Crystal, Symmetry, System, Theory, Remark, Result
Ta solute in Au at 400 K, -, -, ML-r2SCAN meta-GGA, -, free energy of solute segregation to grain boundaries -0.19 eV
6H-SiC(000-1) covered by TaNi2Ga, -, -, ML-r2SCAN with HSE06 band edges, this method failed a lab check, n-type Schottky barrier 1.11 eV
Cs3Tl2PuO6, C2/m, -, ML-r2SCAN meta-GGA, -, predicted bandgap energy 1.56 eV
SrCuSeF, P4/nmm, -, ML-r2SCAN meta-GGA, -, static εr 12.4
Ca2PtAu, P2_1/m, -, ML-r2SCAN meta-GGA, -, heat of formation -0.93 eV atom⁻¹
a-Nb-Sc-O (cation ratio Nb:Sc = 67:33), -, -, ML-r2SCAN meta-GGA, a learned potential made the glass, dielectric constant κ (static) 22.8
PbAl2Te4, P3m1, -, ML-r2SCAN meta-GGA, -, clamped-ion permittivity ε∞ computed with the r2SCAN functional 9.0
"BaSnxTi1−xO3 (x = 0.5)/SrSnO3 heterostructure, strained to SrSnO3 (001)", -, -, an ML model of a dielectric-dependent hybrid + SOC, this method failed a lab check, conduction band step from BaSn0.5Ti0.5O3 to SrSnO3 -0.97 eV
BaNa6Sr2Ag6Sb6, P1, -, ML-HSE06 hybrid DFT, -, predicted bandgap energy 0.66 eV
Ti3Zn3C, Fd-3m, "Zn_i migration, path: the easiest", ML-r2SCAN on a learned potential's paths, -, activation barrier for hopping 0.34 eV
CoSi2 on BP(001), -, -, ML-r2SCAN meta-GGA, -, interface energy E_int 1.55 J m⁻²
Al3Pt7Ga2, P2/m, -, ML-r2SCAN meta-GGA, -, heat of formation -0.83 eV atom⁻¹